Surrogate-model predictions for possibly hypothetical materials (not simulated directly)

At the ML-r2SCAN level, Cs3Cu (P63/m) shows a predicted band gap of 0.0 eV. At the ML-r2SCAN level, Zn2GeS2Se (I-4m2, No. 119) shows a predicted band gap of 1.3 eV.